Estimated by a model fitted to DFT

P63/mmc CuAlO2(11-20) on Pnna BiTaO4(010) / ML-estimated r2SCAN+rVV10 / ideal work of separation (W_sep): 1.06 J/m^2
NaCl-type HoS(100) deposited on cubic Co₂MnSi(110) / ML-estimated r2SCAN+rVV10 / ideal work of separation (W_sep): 1.94 J/m^2
orthorhombic TiGe₂(010) deposited on rhombohedral CaPtF₆(01-12) / ML-estimated r2SCAN+rVV10 (remark: this method failed a lab check: work of separation) / ideal work of separation (W_sep): 1.56 J/m^2
B2 NdCd(100) deposited on cubic LaNi₂(111) / ML-estimated r2SCAN+rVV10 / ideal work of separation (W_sep): 2.45 J/m^2
pyrochlore Lu₂Sn₂O₇(110) deposited on orthorhombic GdAlO₃(001) / ML-estimated r2SCAN+rVV10 / ideal work of separation (W_sep): 1.5 J/m^2
L12 ThRh₃(111) deposited on tetragonal Ta₅Si₃(101) / ML-estimated r2SCAN+rVV10 / ideal work of separation (W_sep): 4.35 J/m^2
cubic RuAl(100) deposited on trigonal La₂O₂Se(0001) / ML-estimated r2SCAN+rVV10 (remark: this method failed a lab check: work of separation) / ideal work of separation (W_sep): 1.9 J/m^2
Mo(110) on Ga₂O₃(11−20) (corundum type) / ML-estimated r2SCAN+rVV10 (remark: this method failed a lab check: a work of adhesion's change between two substrates) / separation work: 2.79 J/m^2